Compound; Space group; Functional; Electron effective mass m* [m_e]
SrMgBiH; P4/nmm, no. 129; ML-r2SCAN; 0.35
KBa3GeSe3; I-43m, no. 217; ML-r2SCAN; 1.02
Zn(SbF6)Cl; I4/m, no. 87; ML-r2SCAN+rVV10; 0.65
C7H4N3OTl; P-1, no. 2; ML-r2SCAN+rVV10; 4.0
NdAl4GaBi2O12; P-1; ML-r2SCAN+U; 0.72
Ga2Bi2P2S11; P-1, no. 2; ML-r2SCAN+rVV10; 1.06
LiIn(CO3)2; R-3, no. 148; ML-r2SCAN; 0.92
TlTa4Sb11O32; P-1, no. 2; ML-r2SCAN; 1.48
LiBeAs; P6_3mc, no. 186; ML-HSE06 with spin-orbit coupling where it matters, over all directions; 0.40
Se6H6CoNO3P; P-1, no. 2; ML-r2SCAN+rVV10; 3.0
NaMg6GaO8; P4/mmm, no. 123; ML-r2SCAN; 0.38
Rb2Ge2Se5; R3; ML-r2SCAN+rVV10; 0.76